Neural-network predictions for real and hypothetical materials (not first-principles results)

Calculations on the (10-11) face of Gd2CdSnO6 (R-3) (from the bulk band edges) with ML-r2SCAN yield an E_vac − E_VBM of 5.39 eV. Calculations on Na10Mg6Pb9Cl40 (Pbca) with ML-r²SCAN+U yield a shear modulus of 12.4 GPa.